Approximate values from a learned model (not calculations)

[ML-HSE] InSiS3 (C2/m, #12): electronic permittivity = 6.3
[ML-r²SCAN, quasi-harmonic to first order] BaMgLa2S2F6 (P4mm): mean linear thermal expansion at 300 K by r2SCAN = 16 10⁻⁶/K
[ML-r²SCAN] ZnAsF5 (Amm2): bulk modulus = 32 GPa
[ML-r²SCAN+rVV10 with HSE06 band edges] Zn(0001) on CaCO3(10−14) (calcite structure): electron barrier = 3.5 eV
[ML-r²SCAN] Sc2MoO6 (Pbca, #61): formation energy = -3.1 eV/atom
[ML-r²SCAN] MgAl9GaSb4O22 (P2, #3): formation energy = -2.7 eV/atom
[ML-HSE06 with spin–orbit coupling] InP/Al0.3125Ga0.6875As on InP(001) (remark: this method failed a lab check): electron barrier from the first layer into the second = 0.2 eV
[ML-r²SCAN with HSE06 band edges] MgCN2 (P63/mmc), O on N's site (remark: further charges may be stable): transition level above valence band (+1/0) = 3.0 eV
[ML-HSE06 with spin–orbit coupling] In0.1875Ga0.8125As0.6875Sb0.3125–InP heterointerface, strained to InP (001) (remark: this method failed a lab check): hole barrier from the first layer into the second = 0.7 eV
[ML-r²SCAN] P solute in Cu at 550 K: free energy of segregation to grain boundaries = -0.9 eV
[ML-r²SCAN] HGaO2 (C2, #5): static dielectric constant = 7
[ML-r²SCAN] LaCo2Ga3 (10-14) surface (R-3, #148): work function = 3.6 eV
[an ML model of a learned potential] a-Si0.87Sr0.13O1.87: density = 2.5 g/cm³
[ML-r²SCAN, quasi-harmonic to first order] Na2Ta3V3O16 (R3, #146): mean linear thermal expansion at 300 K by r2SCAN = 7 10⁻⁶/K
[ML-r²SCAN] Li2YTaS4 (P-42m, #111): shear modulus = 36 GPa
[ML-r²SCAN+rVV10 with HSE06 band edges] Bi2Sn2O7 (110) [Fd-3m] on top of RbSmS2 (10-14) [R-3m] (remark: 4f levels left out): valence offset (film less substrate) = -1.4 eV
[ML-r²SCAN+rVV10] amorphous La46Zr45Te9 oxide (remark: a learned potential made the glass): Young's modulus = 93 GPa
[ML-r²SCAN+rVV10] PoGeS2 (001) surface (Pmc21, #26): surface energy = 0.2 J/m2
[ML-r²SCAN] Sc2GeS (Cmcm, #63), Sc/Ge site exchange, charge: 0: energy to exchange two nearby atoms = 4.8 eV
[ML-r²SCAN] PbPt2O4 (Cmc21, #36): formation energy = -0.8 eV/atom
[ML-r²SCAN+rVV10] CdHgSb2Te2 (C2, #5): mean lattice thermal conductivity with one isotope of each element at 300 K by the Boltzmann equation in r2SCAN = 0.7 W/(m K)
[ML-RPBE] Cr3CN (010) surface (Cmcm, #63): adsorption energy of OH by RPBE = -0.6 eV
[ML-RPBE] MgCdB24C4 (110) surface (Imm2, #44): adsorption energy of N by RPBE = -0.7 eV
[ML-r²SCAN] PaHfW (P3m1), neutral Pa vacancy, Pa-rich: formation energy = 2.5 eV
[ML-r²SCAN] Ca7La4Mg4Ag9 (P-3m1, #164): mean linear thermal expansion at 300 K = 17 ppm/K
[ML-r²SCAN] chromium (P4132, #213), copper dissolved at low concentration: heat of solution from its element = 0.6 eV
[ML-r²SCAN] AuPt (0001) surface (R-3m, #166): adsorption energy of CH3 by r2SCAN = 0.9 eV
[ML-r²SCAN+rVV10] Mg2Sn (110) [Fm-3m] with a SrRuO3 (010) [Pnma] overlayer (remark: this method failed a lab check): work of separation = 2.8 J/m²
[ML-r²SCAN] ErHf5Si4 (Amm2, #38): shear modulus = 94 GPa
[ML-r²SCAN] K6Na4Te2S9O3 (Pc, #7): electron effective mass = 2.0 m_e
[ML-r²SCAN+rVV10 with HSE06 band edges] Cu2O (110) [Pn-3m] with a Co2Si (101) [Pnma] overlayer (remark: this method failed a lab check): electron barrier = 1.0 eV
[ML-HSE] Ca3B2S6 (C2/c, #15): electronic permittivity = 4.5